ML-HSE06 gives a F-on-S substitution (F_S) in CuBi2KS4 (space group #36) (remark: further charges may be stable) a transition level ε(+1/0) measured from the VBM of 1.44 eV. ML-r²SCAN with HSE06 band edges predicts that Si vacancy in BeMgSi2Sb4 (space group I-4) (remark: further charges may be stable) has a transition level ε(+1/0) measured from the VBM of 0.11 eV. ML-HSE06 predicts that a Zr-on-Ca substitution (Zr_Ca) in Ca5BaTe6 (space group #12) (remark: further charges may be stable) has a transition level ε(+1/0) measured from the VBM of 1.68 eV. ML-HSE06 predicts that a Tb-on-Sr substitution (Tb_Sr) in Ga2SrO4 (space group #14) (remark: further charges may be stable; 4f levels left out) has a transition level ε(+1/0) measured from the VBM of 4.74 eV. ML-r²SCAN with HSE06 band edges gives a La-on-Ca substitution (La_Ca) in ZrCa2O4 (space group #55) (remark: further charges may be stable) a transition level ε(+1/0) measured from the VBM of 4.96 eV. ML-r²SCAN with HSE06 band edges gives Sn on In's site in Cu2HgIn2S5 (space group Cm) (remark: further charges may be stable) a transition level ε(+1/0) measured from the VBM of 0.72 eV. ML-DD-RSH-CAM predicts that Br on Se's site in Ag3AuSe2 (space group I4132) (remark: further charges may be stable) has a transition level ε(+1/0) measured from the VBM of 0.94 eV. ML-r²SCAN with HSE06 band edges gives a N-on-Se substitution (N_Se) in AgBaSeF (space group #129) (remark: further charges may be stable) a transition level ε(+1/0) measured from the VBM of 0.34 eV.